Estimates, from a fitted model

For each compound: ML-estimated forbidden gap [eV]; ML-estimated melting temperature [K]
Nd4V2Te8Pb4O25: 2.79 1286
CsInCl4: 4.91 696
CsRb2In3As2P2: 0.97 1089
Sb2S0.15Se2.85: 1.16 828
CsPbBr1.28Cl1.72: 2.67 798
Cd0.99Zn0.01Te: 1.50 1306
Pnma V2Cu4O9: 1.92 1272
KEu(SeO4)2: 2.82 1030
P4/nmm BiOBr0.91I0.09: 2.32 879
Li0.04K0.96LaS2: 3.71 1747
KHf3Ca6AlS14: 2.63 1665
Tl2HfSe5: 1.06 999
Se0.03S0.97: 2.61 355
KSn0.79Ge0.21Br3: 2.43 577
Eu3Co5SiO14: 1.44 1730
Sb1.7P0.3O3: 3.58 899
HgSc2S1.6Se2.4: 1.21 1512
Mg3P1.9As0.1: 1.71 1740
K4MgS3: 3.15 1203
Mn(BrO3)2: 2.60 539
YbAs12: 0.42 932
P2_1/c Sr3Al2Sn0.05N3.95: 2.81 1802
SmLuO3: 5.45 2514
In0.99Sb1.01Se0.06: 0.29 793